Calculated results with some random noise added

Formula, Symmetry, Case, Method, Remark, Result
SiC, -, "Ar_i in charge state 0, 4H", approximate r2SCAN, At the highest saddle the closed shell isn't the lowest electronic state, energy barrier for diffusion (excluding formation) (within the (0 0 1) plane) 2.5 eV
monoclinic ZrO2, P21/c, nearest-neighbour pair of the F_i defect and Ca at a site normally held by Zr, approximate HSE06, Ca_Zr–F_i can rearrange into a lower defect; F_i can rearrange into a lower defect, Fermi-level-dependent binding energy at the conduction band's bottom -0.14 eV
HfO2, Pca21, nearest-neighbour configuration of Si on the Hf sublattice and Ti at a site normally held by Hf, approximate HSE06, the host may rearrange around Si_Hf–Ti_Hf(+2), binding energy associated with Si_Hf(+1) + Ti_Hf(+1) → Si_Hf–Ti_Hf(+2) 0.7 eV
diamond, -, substitutional Al on the C site with Si at a site normally held by C as its nearest neighbour, approximate HSE06, -, E(-1/-3) − E_VBM 5.42 eV
wurtzite GaN, P63mc, As on the N site paired with the Ga vacancy, approximate HSE06, As_N–v_Ga(0) can rearrange into a lower defect; As_N–v_Ga can rearrange into a lower defect, E_B (neutral) 3.96 eV
θ-Al2O3, C2/m, oxygen vacancy, approximate HSE06, -, +2/0 transition level relative to the CBM (downward) 2.8 eV
wurtzite AlN, P63mc, Ca_Al-Zn_Al complex, approximate HSE06, -, association energy for Ca_Al(0) + Zn_Al(-1) → Ca_Al–Zn_Al(-1) 0.61 eV
tetragonal SrTiO3, I4/mcm, complex of a Fe atom occupying a Ti site and a V_O vacancy, approximate HSE06, "sensitive to the host's soft mode; the perfect host can distort, which the reference lacks", "complex binding energy, Fe_Ti(+1) + v_O(+2) + h⁺ → Fe_Ti–v_O(+4) 0.16 eV"